ML estimates for possibly hypothetical materials:

CrPd₂Pt(212) (P4/mmm, #123) by ML-DFT-r2SCAN => surface energy 1.9 J/m2